Crystal; Space group; Method; Elastic constant (C44) [GPa]
SrGa2Si2O8; C2/c; ML-r²SCAN; 31